# ML estimates for materials that may not exist (not first-principles results)

Crystal & Functional & Remark & Separation work [J/m²] \\
\hline
2L-FeAl2S4 & ML-r2SCAN+rVV10 & this method failed a lab check & 0.265 \\